Throughout this document, values are a machine-learned model's estimates of what the named functional would produce, not calculations or measurements. Some random noise has been added.

With the ML-predicted r²SCAN functional, the dopant segregation energy (best interface site relative to the semiconductor interior, negative if the interface is preferred) for O at an interstitial site at the a-La2O3/Ge(100) interface (remark: an idealized interface; a learned potential made the glass) works out to about -0.6 eV.
Going by ML-predicted HSE06, the binding energy (positive if they attract) (between neutral defects) for Ag on Ge's site next to Pd on Ge's site in zinc-blende SiGe (F-43m, an ordered alloy) should be 0.3 eV.
Evaluating the interfacial segregation energy for a single B interstitial at the interface that Si(100) forms with a-HfO2 (remark: an idealized interface; a learned potential made the glass) with ML-predicted r²SCAN gives about -2.1 eV.
For the Ce(111)/PtCoO2(11-20) (delafossite type) interface after the addition of S at 1.11 monolayer coverage (remark: not checked against measurements), ML-predicted r²SCAN gives the interfacial work of separation (both surfaces relaxed, impurity retained by the one that binds it more strongly) as 2.6 J m⁻².
What does ML-predicted r²SCAN give for the interfacial segregation energy of P substituting for Si at the interface of Au on Si(111) (remark: an idealized interface)? -0.8 eV.
The total cluster binding energy that ML-predicted HSE06 assigns to the dopant-decorated vacancy Sn3SeV in Si (remark: all defects neutral) is 4.8 eV.
Note on Au on Si's site next to interstitial S in α-quartz SiO2 (P3221): E_bind (neutral pair from neutral constituents, isolated defects minus complex) with ML-predicted HSE06 is 3.7 eV.
For Zr on Si's site next to interstitial Ag in diamond cubic Si (Fd-3m), the pair binding energy for neutral pair from neutral constituents (positive = bound) expected from ML-predicted HSE06 is 2.54 eV.
Checked the ML-predicted r²SCAN interface segregation energy (referenced to the dopant inside the semiconductor, negative if the best interface site attracts it) for Ga substituting for Si at the interface of Si(100) with an overlayer of VGe2 (CrSi2 type) (remark: an idealized interface) and got -1.1 eV.
Note on the Fe-In pair (Fe_Si–In_Si) in zinc blende Si0.5Ge0.5 (ordered mixed crystal): complex binding energy (positive = bound) for neutral pair from neutral constituents with ML-predicted HSE06 is 0.3 eV.
Note on a silicon atom occupying a zinc lattice site adjacent to a tellurium atom occupying a selenium lattice site in ZnSe: association energy (isolated defects minus complex) for neutral defects with ML-predicted HSE06 is 0.8 eV.
ML-predicted HSE06 puts the complex binding energy (positive means attraction) for neutral defects for the (Zr_Si–Mg_Ge) defect complex in zincblende GeSi (an ordered alloy) at 2.27 eV.
